Ca2 In1 O6 Pu1 (P1̄, #2); ML-r2SCAN shifted to the HSE06 gap; optical anisotropy Δn (589 nm): 0.09
F2 Ni3 S1 (Immm, #71); ML-r2SCAN; C66: 35 GPa
Ag1 As3 Zr5 (P6₃/mcm, #193); ML-r2SCAN (remark: probably metallic, and in good metals electrons carry most of the heat); minimum lattice thermal conductivity: 0.9 W/(m·K)
Ba1 Ca1 S4 Sr2 (Cc, #9), evaluated at temperature T = 300 K; ML-r2SCAN+rVV10; frequency below which phonons contribute 90% of κL: 120 cm⁻¹
Al3 Ni3 Sb1 (R3̄m, #166); ML-r2SCAN; R(633 nm): 52 %
LuY3N4 (Cmmm); ML-r2SCAN; atomic volume: 14 A^3/atom
PbCrF4 (C2/c); ML-r2SCAN+U shifted to the HSE06 gap; photon energy at which the direct absorption coefficient reaches 10 μm⁻¹: 5.7 eV
Al3 Cu1 Sc3 (Pnma, #62); ML-r2SCAN; C11: 148 GPa
MgP2 (Pna21), C on P's site; ML-r2SCAN, against HSE06's band edges; depth ΔE of the deepest defect level from the closer of Ec and Ev: 0.8 eV
CaCdIn2Cl6 (R-3); ML-r2SCAN with spin–orbit coupling; band gap Eg including spin-orbit coupling (r2SCAN): 3.6 eV
Ba1 F6 Zr1 (R3̄, #148); ML-r2SCAN; Debye temperature θD from the average phonon frequency: 478 K
Cu2 Ga1 Y2 (Immm, #71); ML-r2SCAN; interband contribution to ε2 at 0.5 eV: 58